According to ML-r²SCAN, quasi-harmonic to first order, orthorhombic barium magnesium fluoride (space group #36) has a mean linear thermal expansion at 300 K by r2SCAN of 18.4 10⁻⁶/K.